Estimated by a model fitted to DFT

Compound & Theory & Remark & Interface separation energy [J m-2] \\
\hline
monoclinic Ta$_{6}$S(001) on layered LiNbO$_{2}$(0001) & estimated r2SCAN+rVV10 & this method failed a lab check: work of separation & 1.46 \\